Surrogate-model predictions for real and hypothetical materials (not first-principles results)

Cs₂ZrZn₃Se₄S₆ (P31m, No. 157); ML-DFT-HSE06; estimated electronic band gap: 1.9 eV
CsNa₆CaInS₁₈ (Pnma, No. 62); ML-GW (G0W0@r²SCAN); estimated electronic band gap: 3.8 eV